These calculated values have been blurred a little, so none is exact

{"formula": "monoclinic HfO2", "sg": "P21/c", "case": "Hf vacancy", "xc": "approximate HSE06", "remark": "the host may rearrange around v_Hf(-1); v_Hf(-4) may not be converged", "(-1/-4) CTL above the VBM [eV]": 2.7}